Estimated by a model fitted to DFT

estimated HSE06 run on wurtzite GaN, nearest-neighbour configuration of substitutional Ag on the Ga site and one Si atom in place of a host Ga atom finished: binding energy in the neutral charge state = 3.03 eV
surrogate HSE06 run on α-Al2O3, nearest-neighbour configuration of the Cl_O substitutional defect and Fe substituting for Al finished: binding energy for Cl_O(+1) + Fe_Al(-2) → Cl_O–Fe_Al(-1) = 1.75 eV
ML-estimated HSE06 run on β-Si3N4, nearest-neighbour configuration of one In atom in place of a host Si atom and Ti at a site normally held by Si finished: energy released by the reaction In_Si(-1) + Ti_Si(-1) → In_Si–Ti_Si(-2) = -0.61 eV
ML-predicted HSE06 run on C (Fd-3m), first-neighbour pair formed by Be on the C sublattice and the F interstitial finished: binding energy (positive if they attract) (Fermi level at the conduction band's bottom) = -1.86 eV
ML-estimated HSE06 run on wurtzite AlN, Cl on N's site next to Zr on Al's site finished: defect-pair binding energy for Cl_N(+2) + Zr_Al(+1) → Cl_N–Zr_Al(+3) = -1.13 eV
ML-HSE06 run on monoclinic HfO2, Nb on Hf's site next to Re on Hf's site finished: reaction energy gain for Nb_Hf(+1) + Re_Hf(+2) → Nb_Hf–Re_Hf(+3) = -0.32 eV
surrogate HSE06 run on zinc-blende AlAs, single Be atom replacing Al next to the N interstitial finished: energy released by the reaction Be_Al(-1) + N_i(-1) → Be_Al–N_i(-2) = -0.24 eV
ML-HSE06 run on rhombohedral LaAlO3 (R-3c), first-neighbour pair formed by substitutional Ca on the La site and Sc occupying one Al site finished: reaction energy gain for Ca_La(0) + Sc_Al(+1) → Ca_La–Sc_Al(+1) = 0.44 eV
ML-estimated HSE06 run on diamond cubic Si (Fd-3m), interstitial Li next to Te occupying one Si site finished: binding energy with the Fermi level at mid-gap = -0.17 eV
surrogate HSE06 run on α-quartz SiO2 (P3221), complex of a Cu interstitial and an O atom at an interstitial site finished: binding energy (positive if they attract) (Cu_i(+1) + O_i(-1) → Cu_i–O_i(0)) = 2.44 eV
ML-predicted HSE06 run on baddeleyite (ZrO2), single Sc atom replacing Zr next to one K atom in an interstitial position finished: pair binding energy at total charge 0 = 0.51 eV
surrogate HSE06 run on 4H-SiC, Sc-on-Si substitution adjacent to Sn on the Si sublattice finished: complex binding energy with E_F at mid-gap = -0.11 eV
surrogate HSE06 run on hafnon, HfSiO4, nearest-neighbor pair of a Sc atom occupying a Hf site and Mg substituting for Si finished: energy lowering upon pairing, Mg_Si(-1) + Sc_Hf(-1) → Mg_Si–Sc_Hf(-2) = -0.05 eV
ML-predicted HSE06 run on zinc-blende GaAs (F-43m), Si substituting for As paired with a Ni interstitial finished: binding energy (positive if they attract) (between neutral defects) = 0.79 eV
surrogate HSE06 run on zinc-blende ZnS, Ge on Zn's site next to Zr on Zn's site finished: charge-conserving binding energy for Ge_Zn(0) + Zr_Zn(+2) → Ge_Zn–Zr_Zn(+2) = 0.39 eV
surrogate HSE06 run on Hf0.5Zr0.5O2 in hafnia's polar orthorhombic form, with Hf and Zr in alternate (001) planes, one Ge atom in place of a host Hf atom and Si substituting for Zr on neighbouring sites finished: binding energy (positive if they attract) (between neutral defects) = 0.55 eV
estimated HSE06 run on Ge-I, Ba replacing a Ge atom beside substitutional B on the Ge sublattice finished: binding energy (positive if they attract) (Fermi level at mid-gap) = 0.74 eV
ML-HSE06 run on CuAu-I ordered InGaAs2 (P-4m2), nearest-neighbor pair of substitutional Y on the Ga sublattice and N on the As site, an ordered alloy finished: pair binding energy (N_As(0) + Y_Ga(0) → N_As–Y_Ga(0)) = 0.65 eV
ML-HSE06 run on zinc-blende SiGe, Pd_Si-S_Si complex, an ordered alloy finished: neutral binding energy = 1.05 eV
ML-estimated HSE06 run on crystalline InGaZnO4, with Ga and Zn ordered in rows, Ag substituting for In and Al occupying one Ga site side by side finished: reaction energy gain for Ag_In(-1) + Al_Ga(0) → Ag_In–Al_Ga(-1) = 0.09 eV
ML-HSE06 run on rock-salt MgO, complex of the Ni_i defect and a single Sr atom replacing Mg at nearest-neighbour separation finished: binding energy (positive if they attract) (Sr_Mg(0) + Ni_i(+1) → Sr_Mg–Ni_i(+1)) = 0.11 eV
ML-HSE06 run on rutile TiO2, Ge on Ti's site next to a vacancy of O finished: energy released by the reaction Ge_Ti(0) + v_O(+2) → Ge_Ti–v_O(+2) = 0.14 eV
ML-estimated HSE06 run on alpha-SnO (P4/nmm), Be on Sn's site next to Te on O's site finished: charge-neutral pair binding energy = 0.88 eV
surrogate HSE06 run on zinc-blende BAs, Al on B's site next to Hf on B's site finished: equilibrium binding energy at the conduction band's bottom = 0.01 eV